* triclinic C13Cs18S4O2 [P-1]: ML-r2SCAN+rVV10 valence-band hole effective mass 7 m_0
* Fe3(TaO3)4 [P-1]: ML-r2SCAN+U+rVV10 m_e* 8 m_0
* trigonal zinc orthoperiodate [P312]: ML-HSE predicted energy band gap 2.7 eV
* monoclinic Y11MnTa3TcO28 [P2]: ML-r²SCAN bulk modulus B_0 157 GPa
* monoclinic Mg4SI3 [P2]: ML-r2SCAN+rVV10 shear modulus 7 GPa
* solid solution of potassium in palladium at a temperature of 700 K: ML-r²SCAN grain boundary segregation free energy -0.9 eV
* monoclinic Zr3TaAl3 [C2/m]: ML-r²SCAN shear modulus 62 GPa
* Ti3SiC2/β-Ga2O3(100) contact: ML-r2SCAN with HSE06 band edges (remark: this method failed a lab check) n-type Schottky barrier height 0.0 eV
* ZrSe3(001)/Sr2In2O5(100) heterostructure: ML-r2SCAN+rVV10 with HSE06 band edges valence band offset ΔE_v (positive if lower in Sr2In2O5) 0.1 eV
* cubic VRh2Be (311) surface [Fm-3m]: ML-r²SCAN surface formation energy 2.4 J m-2
* hexagonal zirconium [P63/mmc], Sb in dilute solid solution: ML-r²SCAN ΔH_sol (elemental solute reference) -1.5 eV
* Cu3Sb2 [P3]: ML-r2SCAN+rVV10 predicted energy band gap 0.0 eV
* AuLu–a-SiO2 interface: ML-r²SCAN (remark: a learned potential made the glass) unrelaxed work of separation 1.9 J m-2
* β-(AlxGa1−x)2O3 (x = 0.75)/β-(AlxIn1−x)2O3 (x = 0.75) heterojunction on β-Sc2O3(010): an ML model of a dielectric-dependent hybrid + spin-orbit coupling (remark: this method failed a lab check) conduction band offset ΔE_c (positive if lower in β-Al1.5Ga0.5O3) -0.6 eV
* monolayer Bi2Te3 on Bi(0001): ML-r2SCAN+rVV10 with HSE06 band edges (remark: this method failed a lab check) n-type Schottky barrier height -0.7 eV
* InxAl1−xAs (x = 0.75)/GaP1−xSbx (x = 0.4375) heterojunction on InAs(001): ML-HSE06 + spin-orbit coupling (remark: this method failed a lab check) conduction band offset ΔE_c (positive if lower in In0.75Al0.25As) 0.3 eV
* BeSiBSbO7 [P-31c]: ML-r²SCAN predicted energy band gap 3.7 eV
* Mg(0001) on an InTe(100) substrate: ML-r2SCAN+rVV10 (remark: this method failed a lab check) ideal work of separation (W_sep) 0.9 J m-2
* 1L WS2/a-In0.7La0.3O1.5 interface: ML-r2SCAN with hybrid band edges (remark: a learned potential made the glass; this method failed a lab check) conduction band offset ΔE_c (positive if lower in WS2) 0.3 eV
* monoclinic Na2Li6U3F18 [C2/c]: ML-r2SCAN+U m_e* 21 m_0
* N in Ru at 600 K: ML-r²SCAN grain boundary segregation free energy -1.1 eV
* GaAs1−xPx (x = 0.125)/AlxGa1−xP (x = 0.875) heterojunction on GaAs(001): ML-HSE06 + spin-orbit coupling (remark: this method failed a lab check) valence band offset ΔE_v (positive if lower in Al0.875Ga0.125P) 0.8 eV
* trigonal Li2ZnS2 [P3m1]: ML-r2SCANh predicted energy band gap 3.4 eV
* orthorhombic K2GeTe4 [Pnma], neutral tellurium vacancy (V_Te), Te-rich: ML-r2SCAN+rVV10 formation energy E_f 0.7 eV